Surrogate-model predictions for known or invented materials:

ML-r2SCAN+rVV10 gives 58ZnO·33SiO₂·9WO₃ glass (remark: a learned potential made the glass) an E_form of -2.22 eV per atom.
ML-HSE06+SOC gives the Si₀.₅₆₂₅Ge₀.₄₀₆₂₅Sn₀.₀₃₁₂₅–SiGe (87.5% Ge) heterointerface, coherently strained to (001)-oriented Si (remark: this method failed a lab check) a ΔEc (second layer relative to the first layer) of 0.20 eV.
ML-r2SCAN+rVV10 with HSE06 band edges gives Fm-3m CsF(100) on P-4m2 AlGaAs2(112) [zincblende (110)] a ΔEv (film relative to the substrate) of -1.91 eV.
ML-HSE06+SOC predicts that the GaAsP (93.75% P)–GaAsP (43.75% P) heterointerface, coherently strained to (110)-oriented GaAs₀.₅P₀.₅ (remark: this method failed a lab check) has a ΔEc (second layer relative to the first layer) of 0.08 eV.
ML-r2SCAN+rVV10 predicts that Cd₄AsP₃ [P2₁, No. 4] (temperature: 300) has a r2SCAN-BTE orientationally averaged lattice thermal conductivity at 300 K in the isotopically pure limit of 1.54 W/m-K.
ML-r2SCAN predicts that La₂PdCu₃Ge₄ [P-4m2, No. 115] has a plasma frequency ωp of 4.59 eV.
ML-r2SCAN gives NiPd₃Pt₁₂ [P4/mmm, No. 123] a plasma frequency ωp of 6.00 eV.
ML-r2SCAN+rVV10 gives In₁₅Ge₂₇Te₂₈Se₃₀ glass (remark: a learned potential made the glass) a density of 5.30 g/cm3.
ML-r2SCAN+rVV10 gives AgBa₂USe₅ [Cmc2₁, No. 36] an average electron effective mass of 7.2 m_e.
ML-r2SCAN gives Ba₂MnO₃ [C2/c, No. 15] a G-modulus of 37.1 GPa.
ML-r2SCAN predicts that Ca₂Fe₂GeSi [P-1, No. 2] has a bulk modulus B of 63 GPa.
ML-r2SCAN with HSE06 band edges gives ZrW₂ in contact with β-Ga₂O₃(001) (remark: this method failed a lab check) a φBn of 0.05 eV.
ML-r2SCAN predicts that Pb₂Ru(CO)₆ [P-31m, No. 162] has an ε(0) of 11.3.
ML-HSE06 predicts that 75SiO₂·13.6La₂O₃·11.4TiO₂ glass (remark: a learned potential made the glass) has an estimated electronic band gap taking tail states into account of 4.98 eV.
ML-r2SCAN predicts that ScCu₃MoPd₁₇ [Ibam, No. 72] has an estimated E_gap of 0.00 eV.
ML-r2SCAN+rVV10 gives R-3 MgPSe3(0001) on P63mc ZnO(0001)A (remark: this method failed a lab check) a separation work of 0.86 J/m2.
ML-r2SCAN gives Y₁₅Zr₁₀Al₂Sn₁₀Pb₃ [Cmcm, No. 63] a G-modulus of 48.8 GPa.
ML-r2SCAN+rVV10 gives Ga₂₂Ge₅₆P₂₂ glass (remark: a learned potential made the glass) a tensile modulus of 87 GPa.
ML-r2SCAN gives WRu6La [P-6m2] an estimated E_gap of 0.00 eV.
ML-r2SCAN+rVV10 with HSE06 band edges predicts that 1L-HfSe₂/Ta₂Se (remark: this method failed a lab check) has a φBn of 0.18 eV.
ML-r2SCAN+rVV10 predicts that a rhombohedral MnTiO₃(01-12)/tetragonal LaOF(001) stack (remark: this method failed a lab check) has a separation work of 1.66 J/m2.
ML-HSE06+SOC gives the InGaAs (56.25% In)–Al₀.₁₂₅Ga₀.₈₇₅As₀.₃₇₅Sb₀.₆₂₅ heterointerface, coherently strained to (001)-oriented GaAs₀.₉₃₇₅Sb₀.₀₆₂₅ (remark: this method failed a lab check) a ΔEc (second layer relative to the first layer) of 0.68 eV.
ML-r2SCAN+rVV10 with HSE06 band edges predicts that hexagonal MoSe₂(0001) on a t-HfO₂(001) substrate has a ΔEv (film relative to the substrate) of 3.57 eV.
ML-r2SCAN+rVV10 predicts that a face-centered cubic Pt(111)/hexagonal Mg(10-10) stack, lattice match 3 (remark: this method failed a lab check) has a separation work of 3.83 J/m2.
an ML model of a learned potential gives 50.4Al₂O₃·45.1SrO·4.5SiO₂ glass a density of 3.38 g/cm3.
ML-r2SCAN+rVV10 gives an orthorhombic Ag₂SO₄(011)/pyrite CuS₂(110) stack (remark: this method failed a lab check) a separation work of 0.75 J/m2.
ML-r2SCAN+rVV10 with HSE06 band edges predicts that Y_S in Y₄MnS₇ [I-4, No. 82] (remark: further charges may be stable) has a (0/-) CTL above the VBM of 2.23 eV.
ML-HSE06 gives Sc4Al2Ge3O15 [R3] an estimated E_gap of 5.99 eV.
ML-r2SCAN+rVV10 gives a face-centered cubic Pd(111)/rhombohedral InSe(0001) stack (remark: this method failed a lab check) a separation work of 1.12 J/m2.
ML-r2SCAN+rVV10 gives 1L-h-BN/PdBi₂ an ideal work of separation (unrelaxed) of 0.27 J/m2.
ML-r2SCAN+rVV10 predicts that SrIn12Sb12P4 [P21/c] has an average electron effective mass of 0.107 m_e.
ML-r2SCAN+rVV10 with HSE06 band edges gives the rhombohedral Y₂C(0001)/wurtzite-stannite Cu₂MgSiS₄(110) contact (remark: this method failed a lab check) a φBn of 1.04 eV.